Machine-learning estimates for known or invented materials.

According to ML-HSE06, the (100) surface of IrP3O9 (C2/c) (from the bulk band edges) has an ionization potential of 7.63 eV.
At the ML-HSE06 level, the (001) surface plane of Ba5Ga6O14 (P21/c, #14) (from the bulk band edges) shows an ionization potential of 5.95 eV.
According to ML-r2SCAN, the (10-10) surface plane of lanthanum gallate (LaGaO3) (P63/mmc, #194) (from the bulk band edges) has an ionization potential of 5.61 eV.
At the ML-r2SCAN level, the (11-1) surface plane of K4Tl3MnO8 (C2/m, #12) (from the bulk band edges) shows an ionization potential of 3.57 eV.
According to ML-r2SCAN+U, the (100) surface plane of NiSn(PO4)2 (Pmn21, #31) (from the bulk band edges) has an ionization potential of 8.49 eV.
According to ML-r2SCAN, the (10-11) surface plane of β-tellurium trioxide (from the bulk band edges) has an ionization potential of 8.73 eV.
According to ML-r2SCAN, the (100) surface plane of AlBaO4 (C2/m, #12) (from the bulk band edges) has an ionization potential of 5.26 eV.
At the ML-r2SCAN level, the (010) surface plane of V2Mn2O9 (Fdd2, #43) (from the bulk band edges) shows an ionization potential of 8.17 eV.